{"formula": "LiBeGa₄As₅", "sg": "P4/nnc, #126", "xc": "ML-r2SCAN+rVV10", "hole mass [m_e]": 0.4}
{"formula": "GaAs/AlAs0.9375P0.0625 on Si0.75Ge0.25(001)", "xc": "ML-HSE06 + SOC", "remark": "this method failed a lab check", "hole barrier from the first layer into the second [eV]": 0.6}
{"formula": "MgGaCrO₄", "sg": "Imma, #74", "xc": "ML-HSE06", "electronic permittivity": 3.7}
{"formula": "Sr3B2S6", "sg": "C2/c", "case": "interstitial H, in the growth that favours it most", "xc": "ML-r2SCAN with HSE06 band edges", "remark": "further charges may be stable", "formation energy with Fermi level in mid gap [eV]": 1.5}
{"formula": "Ba2CrTaO6", "sg": "P21/c", "xc": "ML-r2SCAN+U and HSE06", "static dielectric constant": 25}
{"formula": "Rh2TiAl", "sg": "Fm-3m", "case": "(100) surface", "xc": "ML-r2SCAN", "adsorption energy of F by r2SCAN [eV]": -2.1}
{"formula": "Ga₇Fe₁₄Co₇GeTe₁₅", "sg": "Imma, #74", "case": "(013) surface", "xc": "an ML model of the study of adsorption in HSE06+D4 (starting from r2SCAN's structures)", "adsorption energy of CO by HSE06+D4 [eV]": -1.5}
{"formula": "PbF₄ in bilayer form", "xc": "ML-r2SCAN+rVV10", "remark": "this method failed a lab check", "work of separation [J/m²]": 0.44}